Machine-learning estimates, not calculations

{"formula": "Pnnm PtGe2(110) on Pm-3m BaNbO3(100)", "xc": "ML-r²SCAN+rVV10", "work of separation [J/m²]": 1.3}
{"formula": "hexagonal PtSb(10-10) grown on cubic CaSe(100)", "xc": "ML-r²SCAN+rVV10", "remark": "this method failed a lab check: work of separation", "work of separation [J/m²]": 0.4}
{"formula": "Im-3m Na(100) on Cmce Ga(111)", "xc": "ML-r²SCAN+rVV10", "work of separation [J/m²]": 1.2}
{"formula": "monoclinic Ni3Sn4(100) grown on cubic Nb(110)", "xc": "ML-r²SCAN+rVV10", "work of separation [J/m²]": 3.3}
{"formula": "trigonal GeO2(10-10) grown on SnSe(100) (Pnma)", "xc": "ML-r²SCAN+rVV10", "work of separation [J/m²]": 1}
{"formula": "hexagonal Be(0001) grown on cubic GeTe(111)", "xc": "ML-r²SCAN+rVV10", "remark": "this method failed a lab check: work of separation", "work of separation [J/m²]": 0.8}
{"formula": "cubic TiRu(110) grown on trigonal Ta2N(10-10)", "xc": "ML-r²SCAN+rVV10", "work of separation [J/m²]": 4.3}
{"formula": "Pnma TiSi(110) on I41/a CaWO4(001)", "xc": "ML-r²SCAN+rVV10", "remark": "this method failed a lab check: work of separation", "work of separation [J/m²]": 0.8}
{"formula": "I-42d ZnCN2(100) on P6322 BaAl2O4(0001)", "xc": "ML-r²SCAN+rVV10", "work of separation [J/m²]": 1.4}
{"formula": "hexagonal Zr5Si3(10-10) grown on cubic Fe3Si(110)", "xc": "ML-r²SCAN+rVV10", "work of separation [J/m²]": 3.7}
{"formula": "tetragonal Bi2O2Te(112) grown on cubic Ge(100)", "xc": "ML-r²SCAN+rVV10", "work of separation [J/m²]": 0.9}
{"formula": "orthorhombic TaB(111) grown on orthorhombic YFeO3(001)", "xc": "ML-r²SCAN+rVV10", "remark": "this method failed a lab check: work of separation", "work of separation [J/m²]": 2.9}
{"formula": "cubic Pt(110) grown on orthorhombic SrIn2O4(100)", "xc": "ML-r²SCAN+rVV10", "remark": "this method failed a lab check: work of separation", "work of separation [J/m²]": 2.1}
{"formula": "orthorhombic ZrPtGe(100) grown on orthorhombic Ag3Sn(001)", "xc": "ML-r²SCAN+rVV10", "work of separation [J/m²]": 2.7}
{"formula": "Ti(0001) on HfO2(100) (polar orthorhombic hafnia structure)", "xc": "ML-r²SCAN+rVV10", "remark": "this method failed a lab check: a work of adhesion's change between two substrates", "work of separation [J/m²]": 3.1}
{"formula": "I-42d AgGaTe2(110) on P63/mmc AgAlO2(10-10)", "xc": "ML-r²SCAN+rVV10", "work of separation [J/m²]": 0.6}
{"formula": "tetragonal CuAlTe2(110) grown on tetragonal Pb2ZrTiO6(100) [perovskite (110)]", "xc": "ML-r²SCAN+rVV10", "work of separation [J/m²]": 0.9}
{"formula": "tetragonal Nb5Ge3(101) grown on monoclinic HfSe3(10-1)", "xc": "ML-r²SCAN+rVV10", "remark": "this method failed a lab check: work of separation", "work of separation [J/m²]": 2.5}
{"formula": "Cmcm SrSn(001) on Fd-3m LaRu2(111)", "xc": "ML-r²SCAN+rVV10", "work of separation [J/m²]": 1.7}
{"formula": "fluorite-type CaF2(110) with an Ag(111) overlayer", "xc": "ML-r²SCAN+rVV10", "remark": "this method failed a lab check: a work of adhesion's change between two substrates", "work of separation [J/m²]": 0.5}
{"formula": "Fd-3m YPt2(111) on Fm-3m NaCl(100)", "xc": "ML-r²SCAN+rVV10", "remark": "this method failed a lab check: work of separation", "work of separation [J/m²]": 0.6}
{"formula": "cubic Rh(111) grown on monoclinic Bi2In4S9(001)", "xc": "ML-r²SCAN+rVV10", "remark": "this method failed a lab check: work of separation", "work of separation [J/m²]": 2}
{"formula": "hexagonal Zr(0001) grown on cubic Cu3NbSe4(110)", "xc": "ML-r²SCAN+rVV10", "remark": "this method failed a lab check: work of separation", "work of separation [J/m²]": 2.4}
{"formula": "cubic ScAl3(110) grown on cubic PrPt2(100)", "xc": "ML-r²SCAN+rVV10", "work of separation [J/m²]": 3.3}
{"formula": "cubic NdZn(111) grown on cubic PrB6(111)", "xc": "ML-r²SCAN+rVV10", "work of separation [J/m²]": 2.3}
{"formula": "cubic Au(111) grown on cubic Fe(110)", "xc": "ML-r²SCAN+rVV10", "work of separation [J/m²]": 3.2}
{"formula": "cubic Co2FeAl(111) grown on hexagonal NbB2(11-20)", "xc": "ML-r²SCAN+rVV10", "work of separation [J/m²]": 4.2}
{"formula": "cubic NbN(100) grown on cubic SrTl(111)", "xc": "ML-r²SCAN+rVV10", "work of separation [J/m²]": 1.2}
{"formula": "P21/c Co2Al9(001) on P-3m1 BaMg2As2(10-11)", "xc": "ML-r²SCAN+rVV10", "remark": "this method failed a lab check: work of separation", "work of separation [J/m²]": 1.1}
{"formula": "P21/c MoO2(010) on R-3m AgScO2(0001)", "xc": "ML-r²SCAN+rVV10", "remark": "this method failed a lab check: work of separation", "work of separation [J/m²]": 1}
{"formula": "cubic NiSi2(110) grown on cubic VIr3(110)", "xc": "ML-r²SCAN+rVV10", "work of separation [J/m²]": 4.8}
{"formula": "monoclinic MnPS3(001) grown on trigonal MgO2H2(0001)", "xc": "ML-r²SCAN+rVV10", "work of separation [J/m²]": 0.3}